Estimates, from a fitted model

# ML-estimated electrical resistivity [μΩ cm]; ML-estimated enthalpy of formation ΔH_f [eV per atom]; ML-estimated modulus of compression [gigapascals]
Co₂Ge₃Ta | 58, -0.30, 170
Na₁.₀₅K₀.₇₅Mo₆Se₆ | 150, -0.70, 37.9
FeSb | 265, -0.08, 84
OPd₂Ti₄ | 287, -1.19, 186
SSn₅ (No. 74) | 57, -0.19, 46.2
Ce₂Ga₈O | 41.8, -0.78, 81
Co₉Se₈ | 102, -0.33, 80
As₂CdPdY (No. 164) | 87, -0.84, 78